Formula, Symmetry, Case, Theory, Remark, Result
AgBaGaSe3, P321, "Ag migration by the interstitial mechanism, charge: 1, path: the easiest", ML-r2SCAN+rVV10 on a learned potential's paths, -, migration barrier Em 0.12 eV
monoclinic RhTaMoO7, "P2_1, #4", Mo_{O} center, ML-r2SCAN+rVV10 with HSE06 band edges, further charges may be stable, ε(0/+1) − Ev 1.82 eV
(100) monoclinic C7H4BClF3KO surface, "P2_1/c, #14", -, ML-r2SCAN+rVV10, -, ionization potential 5.69 eV
La2Bi4O9, P21/c, -, ML-HSE06, -, total (electronic + ionic) dielectric constant 32.7
monoclinic CaTi2Te2O11, "P2/m, #10", -, ML-HSE06, -, estimated band-gap energy 3.53 eV
YB2(10-10) on InP(110), -, -, ML-r2SCAN+rVV10, this method failed a lab check, ideal work of separation 2.35 J/m2
monoclinic KNaBi2Ti2O8, "P2_1, #4", -, ML-r²SCAN, without LO-TO splitting, top zone-centre optical mode 829 cm⁻¹
BaTiO3/Pb0.5Ba0.5TiO3 interface (substrate: PbSnO3(001)), -, -, an ML model of a dielectric-dependent hybrid + spin-orbit coupling, this method failed a lab check, ΔEc (Ba0.5Pb0.5TiO3 relative to BaTiO3) -0.06 eV
ScPt3/AlAs(001) contact, -, -, ML-r2SCAN with HSE06 band edges, this method failed a lab check, Ec − EF at the interface 0.80 eV
(010) triclinic BaCdSn2O6 surface, "P-1, #2", -, ML-r²SCAN, -, ionization potential 5.53 eV
Mo5Si3/GaN(0001) contact, -, -, ML-r2SCAN with HSE06 band edges, this method failed a lab check, Ec − EF at the interface 1.02 eV
B7AsP6, R3m, N on P's site, ML-HSE06, further charges may be stable, ε(0/+1) − Ev 0.01 eV